Values estimated by a neural network for known or invented materials

We ran ML-HSE on Ca4NiSe5 (Immm) and found that its estimated Eg is 1.8 eV.

When monolayer WSSe (S side down) supported on thallium (0001) is calculated with ML-r2SCAN+rVV10 with HSE06 band edges (remark: this method failed a lab check), the electron barrier height is 0.2 eV.

When a neutral missing molybdenum atom (VMo) in W7MoS16 (P-6m2) (μ_Mo at the Mo-rich limit) is calculated with ML-r2SCAN+rVV10, the formation energy is 7.3 eV.

We ran an ML model of a learned potential on amorphous As69Sr23Al8 oxynitride with 29% N and found that its ρ_mass is 4.2 g/cm^3.

We ran an ML model of a dielectric-dependent hybrid + spin-orbit coupling on the strontium hafnate/potassium tantalate heterojunction, coherently strained to (001)-oriented LaYO3 (remark: this method failed a lab check) and found that its conduction band offset (KTaO3 relative to SrHfO3) is -2.4 eV.

We ran ML-r2SCAN with hybrid band edges on an amorphous Sc0.6Y0.4O1.5 gate dielectric on silicon (remark: a learned potential made the glass; this method failed a lab check) and found that its electron tunneling barrier is 1.7 eV.

When YAg on ZnO(10-10) is calculated with ML-r2SCAN with HSE06 band edges (remark: this method failed a lab check), the electron barrier height is -0.3 eV.

We ran ML-r2SCAN with hybrid band edges on amorphous Dy2O3 on In2AsP (remark: a learned potential made the glass; this method failed a lab check; 4f levels left out) and found that its electron tunneling barrier is 2.6 eV.

When the (2 1 0) facet of MnFeGe (Pnma) is calculated with ML-r²SCAN, the workfunction is 4.5 eV.

When Cmcm Ca3VN3(001) on I41/a SrMoO4(001) is calculated with ML-r2SCAN+rVV10 with HSE06 band edges, the valence band offset (Ca3VN3 relative to SrMoO4) is 3.7 eV.

We ran ML-r2SCAN+rVV10 with HSE06 band edges on the Pt3Sn (111)–magnesium fluoride (101) interface and found that its electron barrier height is 3.7 eV.

We ran ML-r²SCAN on a neutral missing rhodium atom (VRh) in Dy2Pd5Rh15Pb2 (C2) (μ_Rh at the Rh-rich limit) and found that its formation energy is 0.5 eV.

We ran ML-r²SCAN on the (11-20) facet of WHf (P6/mmm) and found that its γ_surf is 2.5 J/m^2.

When Cu3Sn (100) [Pmmn] grown on BaNb4O6 (001) [P4/mmm] is calculated with ML-r2SCAN+rVV10 (remark: this method failed a lab check), the ideal work of separation is 1.1 J/m^2.

When Sr6N2Te3 (C2) is calculated with ML-r2SCAN+rVV10, the hole eff. mass is 1.9 m₀.

We ran ML-r2SCAN+rVV10 on Cs4MgCl6 (R-3c) and found that its hole eff. mass is 12 m₀.